Machine-learning estimates, not calculations

hexagonal ZnS(0001)B/trigonal SnS2(0001) interface
functional: surrogate r2SCAN+rVV10
work of separation: 0.1 J/m²

trigonal PtSe2(0001)/orthorhombic Ba2ZnAs2(110) interface
functional: surrogate r2SCAN+rVV10
remark: this method failed a lab check: work of separation
work of separation: 0.6 J/m²

C15 YRh2(110)/orthorhombic GdAlO3(100) interface
functional: surrogate r2SCAN+rVV10
remark: this method failed a lab check: work of separation
work of separation: 2 J/m²

Ni(111)/Li3PO4(110) (lithiophosphate structure) stack
functional: surrogate r2SCAN+rVV10
remark: this method failed a lab check: a work of adhesion's change between two substrates
work of separation: 0.7 J/m²

cubic LuMg(100)/cubic LuPd(110) interface
functional: surrogate r2SCAN+rVV10
work of separation: 2.3 J/m²

Ce(001)/Al2SiO5(001) (andalusite structure) stack
functional: surrogate r2SCAN+rVV10
remark: this method failed a lab check: a work of adhesion's change between two substrates
work of separation: 2.1 J/m²

Cmcm CaTi2O4(001) on P3121 IrGe4(10-11)
functional: surrogate r2SCAN+rVV10
work of separation: 1.6 J/m²

P63/mmc Sm(0001) on P-6m2 WC(11-20)
functional: surrogate r2SCAN+rVV10
work of separation: 3.7 J/m²